Approximate values: calculated results with some random noise added.

The approximate r²SCAN prediction for the impurity segregation energy (interface minus bulk Si0.75Ge0.25) of O as an interstitial at the interface of Si0.75Ge0.25 on Si(110) (0.6×10¹⁴ per cm²) (remark: the alloy is an ordered stand-in) is 0.0 eV.
With approximate r²SCAN, the E(impurity at interface) − E(impurity in bulk Si) for interstitial F at the Ge/Si(110) interface (1.59×10¹⁴/cm²) is about 0.03 eV.
For B in place of Ge or Si at the interface of Si0.75Ge0.25 on Si(001) (1.69×10¹⁴ per cm²) (remark: the alloy is an ordered stand-in), the E(impurity at interface) − E(impurity in bulk Si) expected from approximate HSE is -0.16 eV.
The E(impurity at interface) − E(impurity in bulk Si) for Cu as an interstitial at the interface of Si0.5Ge0.5 on Si(110) (0.6×10¹⁴ per cm²) (remark: the alloy is an ordered stand-in), according to approximate r²SCAN, is about 0.0 eV.
With the approximate r²SCAN functional, the E(impurity at interface) − E(impurity in bulk Si) for N in place of Ge or Si at the interface of Ge on Si(111) (1.95×10¹⁴ per cm²) (remark: another sort of site lies lower) works out to about -0.07 eV.
For the impurity segregation energy (interface minus bulk In0.5Ga0.5P) for manganese substituted for gallium or indium at the interface between In0.5Ga0.5P and the GaAs(001) substrate (1.56×10¹⁴/cm²), the approximate r²SCAN value is 0.0 eV.
Approximate r²SCAN | Ge_Al, Ge_Ga or Ge_In at the In0.5Al0.5P/In0.5Ga0.5P(001) interface (1.55×10¹⁴/cm²) | impurity segregation energy (interface minus bulk In0.5Al0.5P) | 0.00 eV
Note on Cu as an interstitial at the interface of In0.5Ga0.5As on InP(001) (1.43×10¹⁴ per cm²): impurity segregation energy (interface minus bulk In0.5Ga0.5As) with approximate HSE is about 0.08 eV.
Result for Al in place of Ge or Si at the interface of Ge on Si(001) (1.69×10¹⁴ per cm²), approximate HSE level, E(impurity at interface) − E(impurity in bulk Ge): 0.11 eV.
